Values estimated by a neural network for materials that may not exist (not first-principles results).

Calculations on Ta32N3 (P2/m) with ML-r2SCAN yield an ω_p of 3.78 eV.
With ML-r2SCAN, we obtain for a neutral V_Ta center in orthorhombic Al2TaO5 (Pnnm) (Ta-rich) a formation energy of 2.57 eV.
With ML-r2SCAN with HSE06's shift, we obtain for a-Zr32Ga10Se47S11 (at.%) (remark: a learned potential made the glass; this method failed a lab check) a predicted Tauc gap of 2.05 eV.
With ML-r2SCAN with HSE06 band edges, we obtain for an In_Zr center in polar orthorhombic ZrO2 (in the growth that favours it most) (remark: further charges may be stable) a defect formation enthalpy with the Fermi energy at midgap of 0.12 eV.
With ML-HSE06, we obtain for tetragonal Mg2GeSnN4 (I-4) an ion-clamped dielectric constant of 4.90.
With ML-r2SCAN, we obtain for a (110) slab of tetragonal CrCoY (I4mm) a work function of 3.38 eV.
Calculations on tetragonal RaMgSe2 (P-4m2) with ML-HSE06 yield a predicted VBM–CBM gap of 2.77 eV.
Calculations on a neutral Ga vacancy in MgGa3 (Pm-3m) (Ga-rich) with ML-r2SCAN yield a formation energy of 0.09 eV.
Calculations on orthorhombic RbSnBi (Pnma) with ML-r2SCAN+rVV10 yield a bulk modulus B of 11.8 GPa.
With ML-r2SCAN, we obtain for rhombohedral Li2MgCdCl6 (R3) a hole mass of 3.6 m₀.
Calculations on C5H9N9 (P21/m) with ML-r2SCAN+rVV10 yield a predicted VBM–CBM gap of 4.02 eV.
With ML-r2SCAN+rVV10, we obtain for single-layer α-In2Se3 (tetrahedral In down) contacted by HfSiS an unrelaxed W_sep of 0.29 J m-2.
With an ML model of a dielectric-dependent hybrid + spin-orbit coupling, we obtain for the Ag0.5K0.5TaO3/LaSc0.25Al0.75O3 interface, strained to SrTiO3 (001) (remark: this method failed a lab check) a valence band offset E_v(K0.5Ag0.5TaO3) − E_v(LaAl0.75Sc0.25O3) of 0.34 eV.
Calculations on a (121) slab of orthorhombic BaSr7Ca5 (Imm2) with ML-r2SCAN yield a work function of 2.63 eV.
Calculations on monoclinic CaMnB2O6 (C2/c) with ML-r2SCAN yield a predicted VBM–CBM gap of 1.99 eV.
Calculations on Be3SiPO2Cl3 (I212121) with ML-r2SCAN+rVV10 yield a bulk modulus B of 42.2 GPa.